Estimated by a model fitted to DFT

{"compound": "NbGa3(101) (I4/mmm)/NbGe2(10-10) (P6222) junction", "method": "ML-estimated r2SCAN+rVV10", "work of separation (WoS) [J/m^2]": 2.9}
{"compound": "YH2(110) (Fm-3m)/ZnSe2(110) (Pa-3) junction", "method": "ML-estimated r2SCAN+rVV10", "remark": "this method failed a lab check: work of separation", "work of separation (WoS) [J/m^2]": 2.7}
{"compound": "MgB2(10-11) (P6/mmm)/CsS(010) (Immm) junction", "method": "ML-estimated r2SCAN+rVV10", "remark": "this method failed a lab check: work of separation", "work of separation (WoS) [J/m^2]": 0.9}
{"compound": "W(110) (Im-3m)/PtS(101) (P42/mmc) junction", "method": "ML-estimated r2SCAN+rVV10", "remark": "this method failed a lab check: work of separation", "work of separation (WoS) [J/m^2]": 3.2}
{"compound": "interface between CuPd(110) and B-terminated aluminium diboride-type MgB2(10−14)", "method": "ML-estimated r2SCAN+rVV10", "remark": "this method has passed no lab check, and failed one on pairs that react", "interfacial cleavage energy [J/m^2]": 2.9}
{"compound": "interface between Pb(111) and Al-terminated 211 MAX-type V2AlC(0001)", "method": "ML-estimated r2SCAN+rVV10", "remark": "this method has passed no lab check, and failed one on pairs that react", "interfacial cleavage energy [J/m^2]": 1.4}
{"compound": "NbRh3(111) (Pm-3m)/Pd3Sn(100) (Pm-3m) junction", "method": "ML-estimated r2SCAN+rVV10", "work of separation (WoS) [J/m^2]": 4}
{"compound": "interface between CuPd(110) and Si-terminated W5Si3-type W5Si3(110)", "method": "ML-estimated r2SCAN+rVV10", "remark": "this method has passed no lab check, and failed one on pairs that react", "interfacial cleavage energy [J/m^2]": 3.6}
{"compound": "Ni5Ge3(110) (C2)/NiGe(101) (Pnma) junction", "method": "ML-estimated r2SCAN+rVV10", "work of separation (WoS) [J/m^2]": 2.8}
{"compound": "GaSe(0001) (P-6m2)/CsHgF3(100) (Pm-3m) junction", "method": "ML-estimated r2SCAN+rVV10", "work of separation (WoS) [J/m^2]": 0.4}
{"compound": "P63/mcm Sc5Ge3(10-11) on Pm-3m HoRh(110)", "method": "ML-estimated r2SCAN+rVV10", "work of separation (WoS) [J/m^2]": 2.5}
{"compound": "interface between Sn(100) and GeO2(100) (rutile type)", "method": "ML-estimated r2SCAN+rVV10", "remark": "this method failed a lab check: a work of adhesion's change between two substrates", "interfacial cleavage energy [J/m^2]": 0.4}